A fitted model's guesses for materials that may not exist.

We ran ML-r2SCAN+rVV10 on Sn2AlScRb2S8 (Fddd, orthorhombic) and found that its m_e* is 0.7 m0.
When Ti2AlGaSb2O12 (P1) is calculated with ML-r2SCAN+rVV10, the m_e* is 1.8 m0.